| compound | functional | remark | V_t shift [V] |
|---|---|---|---|
| a-SiO2/a-HfO2 heterostructure with a ternary oxide interlayer of 75 cation% Sn and 25 cation% Ga | ML-r²SCAN | a learned potential made the glass; this method failed a lab check; the HfO2 is largely crystalline | 0.019 |
| amorphous SiO2/HfO2 with an oxide layer of 75% Pa and 25% Tl | ML-r²SCAN | a learned potential made the glass; this method failed a lab check; the HfO2 is largely crystalline | -0.358 |
| amorphous SiO2/HfO2 stack with an oxide layer whose cations are 50% tin and 50% tungsten at a combined areal density of 10.9×10¹⁴ cm⁻² | ML-r²SCAN | a learned potential made the glass; this method failed a lab check; the HfO2 is largely crystalline | -0.218 |
| a-SiO2/a-HfO2 heterostructure with a ternary oxide interlayer of 50 cation% B and 50 cation% Pb | ML-r²SCAN | a learned potential made the glass; this method failed a lab check; the HfO2 is largely crystalline | -0.717 |